Wherever a method is named below, the value is a machine-learned estimate of what it would give, not a calculation or measurement. Some random noise has been added.

Result for the Ag interstitial sitting between the Sr5Ge3 film and the Ge(110) surface (remark: an idealized interface), ML-predicted r2SCAN level, interface segregation energy (referenced to the dopant inside the semiconductor, negative if the best interface site attracts it): -1.8 eV.
The entry for Ag (fcc) on Ge(111) with Al occupying one Ge site at the interface (remark: an idealized interface) records the ML-predicted r2SCAN dopant segregation energy (positive if the dopant prefers the semiconductor interior to every interface site) as 0.1 eV.
Turning to one W atom in an interstitial position at the interface of amorphous SiO2 on Ge(001) (remark: an idealized interface; a learned potential made the glass), the ML-predicted r2SCAN segregation energy (energy change on moving the dopant from inside the semiconductor to its most stable interface site) amounts to -0.5 eV.
In ML-predicted r2SCAN, the interface segregation energy (lowest-energy interface site minus semiconductor bulk site) associated with In on the Si sublattice sitting between the V film and the SiGe(110) surface (remark: an idealized interface) is -1.03 eV.
For the Al-on-Si substitution at the interface that Si(111) forms with W (remark: an idealized interface), the ML-predicted r2SCAN bulk-to-interface transfer energy (dopant energy at the best interface site minus that in the semiconductor) is -0.9 eV.
The value we adopt for the ML-predicted r2SCAN bulk-to-interface transfer energy (dopant energy at the best interface site minus that in the semiconductor) of the Bi_Si substitutional defect at the boundary between Si(001) and a film of amorphous Ga0.9Al0.1O1.5 (remark: an idealized interface; a learned potential made the glass) is -0.83 eV.
According to ML-predicted r2SCAN, the solute segregation energy (energy with the dopant at its preferred interface site less that with it in the semiconductor) for an interface between W and Ge(111) containing Be occupying one Ge site (remark: an idealized interface) equals -0.54 eV.
For amorphous ZrO1.71N0.19 on SiGe3(001) with the Ru interstitial at the interface (remark: an idealized interface; a learned potential made the glass), the ML-predicted r2SCAN segregation energy is -1.4 eV.
